Surrogate-model predictions (not simulated directly)

CuRuRhCo in R3m, #160 by ML-DFT (r2SCAN) => θCW 484 K